# Approximate values from a learned model for materials that may not exist

1. glassy ZrO2-La2O3 (molar ratio 89.5:10.5): ML-r2SCAN+rVV10 (remark: a learned potential made the glass) mass density 5.66 g/cc
2. non-crystalline Al52Cu48: ML-r2SCAN (remark: a learned potential made the glass) mass density 5.32 g/cc
3. non-crystalline Zr68Ta19Si13: ML-r2SCAN (remark: a learned potential made the glass) mass density 7.91 g/cc
4. glassy C41Mo36Hf20Zr3: ML-r2SCAN (remark: a learned potential made the glass) mass density 9.75 g/cc
5. glassy Na0.74Hf0.26O0.52N0.25: ML-r2SCAN+rVV10 (remark: a learned potential made the glass) mass density 4.82 g/cc
6. glassy In2O3-SnO2-ZnO (30.7 mol% In2O3 and 30.1 mol% ZnO, balance SnO2): ML-r2SCAN+rVV10 (remark: a learned potential made the glass) mass density 6.59 g/cc
7. glassy In2O3-HfO2-SnO2 (molar ratio 29.9:36.4:33.8): ML-r2SCAN+rVV10 (remark: a learned potential made the glass) mass density 7.53 g/cc
8. amorphous Ti51Ni28La21 oxide: ML-r2SCAN+rVV10 (remark: a learned potential made the glass) mass density 4.98 g/cc